Estimates from a network trained on simulations.

* amorphous In2O3-Al2O3-ZnO (18.7 mol% Al2O3 and 13.1 mol% ZnO, balance In2O3): ML-r2SCAN (remark: a learned potential made the glass) static dielectric constant 15
* amorphous Ta2O5-ZnO-In2O3 (41.3 mol% ZnO and 13.5 mol% In2O3, balance Ta2O5): ML-r2SCAN (remark: a learned potential made the glass) static dielectric constant 18
* amorphous Al0.55Hf0.33Si0.12OxNy (N/(N+O) = 0.5): ML-r2SCAN (remark: a learned potential made the glass) static dielectric constant 14
* amorphous Zr55Hf23La22 oxide: ML-r2SCAN (remark: a learned potential made the glass) static dielectric constant 23
* amorphous La2O3-Al2O3-SrO (31.2 mol% La2O3 and 25 mol% Al2O3, balance SrO): ML-r2SCAN (remark: a learned potential made the glass) static dielectric constant 17
* amorphous S28Sb33Se39: ML-r2SCAN (remark: a learned potential made the glass) static dielectric constant 23
* amorphous WO3-MgO-Al2O3 (33.5 mol% MgO and 4.7 mol% Al2O3, balance WO3): ML-r2SCAN (remark: a learned potential made the glass) static dielectric constant 9
* amorphous Zr52Y27Mg12Ba9 oxide: ML-r2SCAN (remark: a learned potential made the glass) static dielectric constant 20
* amorphous SnO2-ZnO-In2O3-Ga2O3 (33.7 mol% ZnO, 7.9 mol% In2O3 and 4.5 mol% Ga2O3, balance SnO2): ML-r2SCAN (remark: a learned potential made the glass) static dielectric constant 15
* amorphous PbO-TiO2-Al2O3-HfO2 (24.9 mol% TiO2, 5.2 mol% HfO2 and 3.6 mol% Al2O3, balance PbO): ML-r2SCAN (remark: a learned potential made the glass) static dielectric constant 21
* amorphous Ta0.84Ge0.11Bi0.05O2.395: ML-r2SCAN (remark: a learned potential made the glass) static dielectric constant 18
* amorphous Ge35Se55Te10: ML-r2SCAN (remark: a learned potential made the glass) static dielectric constant 11
* amorphous AlOxNy (N/(N+O) = 0.05): ML-r2SCAN (remark: a learned potential made the glass) static dielectric constant 9
* amorphous Al72C12N16 (2.745 g/cc): ML-r2SCAN (remark: a learned potential made the glass) static dielectric constant 16
* amorphous WO3-SnO2-In2O3 (40.9 mol% SnO2 and 17 mol% In2O3, balance WO3): ML-r2SCAN (remark: a learned potential made the glass) static dielectric constant 14
* amorphous Si0.53N0.19H0.17C0.11 (2.254 g/cc): ML-r2SCAN (remark: a learned potential made the glass) static dielectric constant 11
* amorphous Al2O3-ZrO2-GeO2 (32.5 mol% GeO2 and 25 mol% Al2O3, balance ZrO2): ML-r2SCAN (remark: a learned potential made the glass) static dielectric constant 13
* amorphous Sn49Ga40Zn11 oxide: ML-r2SCAN (remark: a learned potential made the glass) static dielectric constant 14
* amorphous Al0.61Si0.39OxNy (N/(N+O) = 0.29): ML-r2SCAN (remark: a learned potential made the glass) static dielectric constant 8
* amorphous Al0.94P0.06O1.56: ML-r2SCAN (remark: a learned potential made the glass) static dielectric constant 8
* amorphous Ti75Si15Fe10 oxide: ML-r2SCAN (remark: a learned potential made the glass) static dielectric constant 22
* amorphous Se3Si40Te57: ML-r2SCAN (remark: a learned potential made the glass) static dielectric constant 10
* amorphous SnO2-SiO2-ZnO-Ga2O3 (17.5 mol% SiO2, 10.3 mol% ZnO and 3.1 mol% Ga2O3, balance SnO2): ML-r2SCAN (remark: a learned potential made the glass) static dielectric constant 13
* amorphous Ga2O3-TiO2-GeO2-SiO2 (27.2 mol% GeO2, 23.5 mol% Ga2O3 and 19.8 mol% SiO2, balance TiO2): ML-r2SCAN (remark: a learned potential made the glass) static dielectric constant 10